Estimates, from a fitted model

For each compound: ML-estimated highest optical phonon frequency [cm⁻¹]; ML-estimated Debye temperature [kelvins]
SnS<sub>3</sub>: 441 239
Nb<sub>2</sub>MnF<sub>12</sub>: 740 243
CrSbTeSe<sub>2</sub>: 255 203
Pnma LuBr<sub>3</sub>: 210 135
Rb<sub>3</sub>Fe<sub>1.66</sub>Si<sub>5</sub>O<sub>16</sub>: 1116 415
In<sub>6</sub>Br<sub>4</sub>O<sub>2</sub>: 450 151
WCoEu<sub>2</sub>O<sub>6</sub>: 751 356
Pm-3m AlHo<sub>3</sub>C: 381 337
C2/m Sr<sub>2</sub>Fe<sub>0.2</sub>Ni<sub>0.8</sub>TeO<sub>6</sub>: 755 396
Cs<sub>3</sub>LaAs<sub>2</sub>O<sub>8</sub>: 874 251
In<sub>2</sub>BeSe<sub>4</sub>: 473 224
R3 SmSbNi2O6: 702 481
Cd2O7V0.16Ti1.84: 800 461
Ag<sub>2</sub>Ni<sub>3</sub>CrLiF<sub>12</sub>: 621 347
CsSeO<sub>4</sub>: 965 169
R-3 Bi<sub>2</sub>Se<sub>3</sub>O<sub>12</sub>: 933 261